Estimates, from a fitted model

# ML-estimated bulk modulus [GPa]; ML-estimated Debye temperature Θ_D [K]; ML-estimated thermal conductivity λ [W/(cm K)]; ML-estimated mean atomic volume [Å³]; ML-estimated melting point T_m [K]
Sr4CaSi3O11: 97, 482, 0.0179, 14.1, 2019
PtCs$_{3}$HF$_{8}$: 21.8, 166, 0.0069, 18.8, 715
Se$_{0.95}$Te$_{0.05}$: 15.5, 154, 0.0101, 28, 509
CaCo2: 92, 317, 0.198, 16.1, 1331
MnTiB$_{2}$S$_{6}$: 47.8, 344, 0.0261, 17.5, 1163
magnesium barium manganese phosphide (Mg$_{2}$Ba$_{7}$Mn$_{6}$P$_{10}$): 48.0, 285, 0.0216, 25, 1625
manganese magnesium titanium oxide (Mn$_{0.81}$Mg$_{0.19}$TiO$_{3}$): 175, 588, 0.0316, 11.0, 1706
lithium gallium oxide (Li$_{2}$GaO$_{3}$): 80, 566, 0.098, 10.3, 1592